Values estimated by a neural network for known or invented materials (not calculations)

We ran ML-r²SCAN+rVV10 on Ag1 O6 Sr2 W1 (space group C2/m) and found that its orientation-averaged linear expansion coefficient α(300 K) is 10 ppm/°C.